monolayer SnSe2 on TaN(110); ML-r2SCAN+rVV10 with HSE06 band edges (remark: this method failed a lab check); electron barrier 0.22 eV
amorphous Sn80Cu13In7 oxide; ML-r2SCAN+rVV10 (remark: a learned potential made the glass); density 6.53 g/cm³
amorphous 60.1SiO2–23.1P2O5–16.8K2O (mol%); ML-r2SCAN+rVV10 (remark: a learned potential made the glass); Young's modulus 35.9 GPa
Ru2Si(001) [Pnma]/MgB7(001) [Imma] interface; ML-r2SCAN+rVV10 with HSE06 band edges (remark: this method failed a lab check); electron barrier 0.89 eV
Tl(BF2)F2 in Cmcm; ML-hybrid DFT (HSE06); predicted band gap 6.69 eV
Zr6RuN in P-1, No. 2; ML-DFT (r2SCAN); shear modulus 56 GPa
amorphous La64Ti19Sb17 oxide; ML-DFT (r2SCAN) (remark: a learned potential made the glass); formation energy -3.19 eV/atom
Hf2Ta3V3O16 in P-1, No. 2; ML-DFT (r2SCAN) (remark: without LO-TO splitting); highest zone-center phonon frequency 849 cm-1
Zr65C35 amorphous alloy (mass density 2.589 g cm⁻³); ML-r2SCAN+rVV10 (remark: a learned potential made the glass); Young's modulus 153 GPa
C7H4O3Te in P21/c, No. 14; ML-r2SCAN+rVV10; mean electron effective mass 3.1 m_e
monolayer h-BN on Pd(100); ML-r2SCAN+rVV10 with HSE06 band edges (remark: this method failed a lab check); electron barrier 2.88 eV
ZrRhAuAl in I-4m2; ML-DFT (r2SCAN); plasma frequency 2.52 eV
Cu7Sn5 in P-1, No. 2; ML-DFT (r2SCAN); formation energy 0.05 eV/atom
MgCl2(0001) [P-3m1]/Li2O(111) [Fm-3m] heterostructure, fit 2; ML-r2SCAN+rVV10 with HSE06 band edges; valence offset (film less substrate) -4.14 eV
SiPd2ZnGa in P21/m, No. 11; ML-DFT (r2SCAN); predicted band gap 0.00 eV
NiTeO4 in P-421m, No. 113; ML-r2SCAN+U; hole mass 4.8 m_e